# Values estimated by a neural network for possibly hypothetical materials (not first-principles results)

crystal  symmetry  theory  remark  result
AlPt₃Si₅  Imm2, #44  ML-r²SCAN  -  room-temperature resistivity 22 uOhm cm
a-Sb₁₀Se₇₇S₁₃  -  ML-r²SCAN with HSE06's shift  a learned potential made the glass; this method failed a lab check  predicted Eg (Tauc) 1.4 eV